SnH₁₂C₄Se₂Br₄ possesses an ML-estimated mean atomic volume of 15.61 Å^3.
Mn₃Ag possesses an ML-estimated Debye temperature of 300 K.